Rough figures, taken from calculations and perturbed at random

baddeleyite-type hafnium dioxide, (v_{O}–Nb_{Hf}) defect complex by approximate hybrid DFT (HSE06) => binding energy for (Nb_{Hf}-v_{O})[-] formed from Nb_{Hf}[-] + v_{O}[0] (positive = bound) 0.26 eV